Machine-learning estimates, not calculations

At the estimated r2SCAN+rVV10 level, columbite calcium metaniobate (100) on an orthorhombic InGaN2 (100) [wurtzite (11-20)] substrate shows a work of separation of 1.11 J/m².